Estimates, from a fitted model

# ML-estimated ionization energy IE [eV]; ML-estimated formation enthalpy [eV/atom]; ML-estimated Debye temperature [kelvins]; ML-estimated volume per atom [Å³ per atom]; ML-estimated volume modulus [gigapascals]
C6H11N2SbSe4, 6.01 0.01 197 13.5 11
K3Sc2P3, 2.70 -0.94 275 28 31
Ca2NiSe3, 5.29 -1.49 259 23 51
OH6NSnCl3, 6.81 -0.79 221 14.3 15
cubic CsI0.7Br0.3 (Pm-3m), 6.22 -1.90 131 45 13
TiO(BrO3)2, 8.78 -0.77 300 14.3 30
Cs2Rb3Bi2I11, 6.03 -1.09 102 48 10
Cs2K4Na3Sb3, 2.17 -0.53 162 37 16
HYS3O8, 8.20 -1.83 296 13.8 28
Li0.588Zr0.012Sn2As2, 4.86 -0.25 234 25 42
Ca2MnAs2, 3.70 -1.06 296 24 48
Si2S3, 6.62 -0.73 258 23 19
SnPH5N2O3, 6.27 -0.97 287 10.9 19
Al0.05In0.95Te3, 5.32 -0.27 149 34 22
SrNiI2Cl2, 6.90 -1.45 154 29 22
K2RbCl3, 7.83 -2.26 204 33 18
monoclinic NdY15O24 (C2), 6.09 -3.92 478 15.1 150
Ca3.5Nd0.5Bi3, 3.84 -1.00 190 32 41
Ba0.99La0.01SnO3, 6.62 -2.59 519 13.9 170
CH6NSnF3, 7.38 -0.97 251 10.1 16
MgZn2P2, 5.28 -0.55 388 17.8 72
RuS1.92Se0.05, 5.47 -0.70 539 14.7 190
Nd4Sn2Mo4SeO15, 5.37 -2.60 360 14.6 110
ZrSe1.78S0.22, 6.25 -1.54 224 25 37
In0.927Gd0.08Te0.92, 4.94 -0.48 165 31 34
Ga0.98In0.02N, 6.51 -0.71 622 11.6 200
monoclinic DyO2 (P21/c), 6.28 -3.36 419 12.7 170
rhombohedral tristrontium dinitride (R-3c), 2.38 -0.71 299 23 61
La3TmTe3F6, 5.36 -3.38 269 20 72
SnS1.3Te0.7, 5.91 -0.39 185 27 29
AlSe (P63/mmc), 5.93 -0.99 243 24 29